A fitted model's guesses for real and hypothetical materials

crystal, space group, system, functional, remark, result
AlW, "Pmmn, No. 59", -, ML-DFT-r2SCAN, -, shear modulus 108 GPa
PtS, "P4₂/mmc, No. 131", fluorine dopant on a sulfur site (FS), ML-r²SCAN with HSE06 band edges, further charges may be stable, transition level above valence band (+1/0) 1.39 eV